{"formula": "Hf₃Ag₈Zn", "sg": "R3m", "case": "Zn–Hf antisite pair, charge: 0", "xc": "ML-r2SCAN meta-GGA", "antisite pair formation energy (nearby sites) [eV]": 0.48}